Estimates, from a fitted model

# ML-estimated high-frequency dielectric constant; ML-estimated bulk modulus [GPa]
Pm2S3 = 7.3 84
Sr3Nb3ZnF23 = 2.3 40.7
EuDy6Mo3O16 = 4.6 151
GaNaSe2 (C2/c, monoclinic) = 5.2 30.2
CeCa3P3 = 9 57
CoBaF5 = 2.5 41.7
TaCsO3 = 3.9 65
KS3 = 4.2 14.7
BiZr3N5 = 10 184
MgKCl3 = 2.7 29.3
Bi2Se2.4O0.6 = 22 55
Mg0.95Fe0.05O = 3.0 166
BaCsCl3 = 2.6 21.1
Ge1.8Si0.2Sb2Te4Se (R-3m, rhombohedral) = 35 39.7
KAsS2 = 4.6 15.2
F3PdTl = 4.1 57
Bi0.57Y0.43VO4 = 5.0 112
RbN = 4.0 16.7
Ba2Mg2B12S22 = 4.8 36.0
AgGeS2 = 6.9 49.2
Li2CdGe2Se6 = 6.0 31.0
Ba2Na3NbN4 = 5.0 58
MnCoSbAs6O16 = 3.6 49.1
SnLiN = 7.8 50
Zn3Zr4CaO12 = 4.3 175
Bi4K6O9 = 3.7 28.3
Ag3Se2F6 = 3.2 27.8
CdSrO2 (I41/amd, tetragonal) = 4.3 109
Ce2Na2Cl3F17 = 2.2 22.2